Calculated results with some random noise added

At the approximate HSE06 level, Cu on the Zn sublattice adjacent to a vacant Zn site in wurtzite ZnO shows a E_C − ε(-1/-2) of 1.56 eV.
At the approximate r2SCAN level, the +4 state of interstitial Hf in θ-Al2O3 (remark: The lowest form distorts the whole of the smaller supercell, so paths through it had only the larger one's lighter search; In r2SCAN a form with the displaced host atom further from the guest, or the host further rearranged, lies up to 0.3 eV below the lowest compact form) shows a migration energy (along [0 1 0]) of 2.24 eV.
According to approximate HSE06, interstitial K [+1] in germanium has a migration barrier (in all three dimensions) of 1.73 eV.
At the approximate HSE06 level, a complex of C at a site normally held by O and a single Si atom replacing In at nearest-neighbour separation in bixbyite In2O3 in Ia-3 (remark: C_O–Si_In(+3) has rearranged away from the named sites) shows an energy released by the reaction C_O(+2) + Si_In(+1) → C_O–Si_In(+3) of 1.45 eV.
According to approximate HSE06, Ti replacing a Hf atom paired with the O vacancy in HfO2 in Pca21 has a binding energy associated with Ti_Hf(-1) + v_O(0) → Ti_Hf–v_O(-1) of 0.26 eV.
According to approximate HSE06, Al on Ge's site next to N on O's site in rutile GeO2 has a defect-pair binding energy for Al_Ge(-1) + N_O(0) → Al_Ge–N_O(-1) of -0.06 eV.
At the approximate HSE06 level, the Al_Ga-F_i pair in crystalline InGaZnO4, with Ga and Zn ordered in rows (remark: Al_Ga–F_i(+1) can rearrange into a lower defect; Al_Ga–F_i can rearrange into a lower defect; F_i(+1) can rearrange into a lower defect; F_i can rearrange into a lower defect) shows a binding energy (positive if they attract) (Al_Ga(0) + F_i(+1) → Al_Ga–F_i(+1)) of 0.21 eV.
According to approximate HSE06, a complex of substitutional aluminum on the silicon sublattice and fluorine in place of one oxygen atom in zircon-type HfSiO4 has a stabilization energy of the pair in Al_Si(-1) + F_O(+1) → Al_Si–F_O(0) of 0.73 eV.